Values estimated by a neural network for known or invented materials (not calculations)

[ML-r2SCAN+rVV10] monoclinic (NO2)2(SO3) (C2), (011) face: E_surf = 0.14 J/m2
[an ML model of the study of a defect (r2SCAN, against HSE06's band edges)] orthorhombic Cu2GeTeS2 (Imm2), Mg substitutional on Cu (remark: further charges may be stable): defect formation energy at mid-gap under the most favorable growth conditions = 0.77 eV
[ML-r2SCAN] amorphous Sr18.9Si13.6Hf11.4O30.3N25.8 (remark: a learned potential made the glass): low-frequency dielectric constant = 13.6
[ML-HSE06] monoclinic HfO2 (P2_1/c), Ta substitutional on Hf (remark: further charges may be stable): charge-state transition level (+1/0) referenced to the VBM = 4.50 eV
[ML-r2SCAN with HSE06 band edges] AlGaAs2(001) contacted by Zr2Cu (remark: this method failed a lab check): n-type Schottky barrier height = 0.71 eV
[ML-r2SCAN with hybrid band edges, after melting in r2SCAN] a-Y0.8Sr0.2O1.4/SiGe interface (remark: this method failed a lab check): CBO (barrier for electrons) = 1.81 eV
[ML-r2SCAN+rVV10] tetragonal EuLa2Bi2 (P4/mbm): predicted energy gap = 0.00 eV
[ML-r2SCAN+rVV10] triclinic C20H16Br2CuN8S2 (P-1): effective hole mass = 10.8 m_e
[ML-r2SCAN+rVV10] C4H12O6P2 (P-1): predicted energy gap = 6.72 eV
[ML-r2SCAN] tetragonal Mo2Ru (I4/mmm): shear modulus = 103 GPa
[ML-r2SCAN] tetragonal Ru3Ta4O14 (I-42m): ωp = 0.77 eV
[ML-r2SCAN] (0001)-oriented rhombohedral CaMgSi3O8 surface (R-3m): E_vac − E_VBM = 4.54 eV